Calculated results with some random noise added

HfZrO4 (Pc), carbon substituting for oxygen beside aluminum on the hafnium site, an ordered alloy by approximate HSE06 → neutral-state association energy 3.58 eV
silicon, S_Si-Se_Si pair by approximate HSE06 → reaction energy gain for S_Si(0) + Se_Si(0) → S_Si–Se_Si(0) 2.05 eV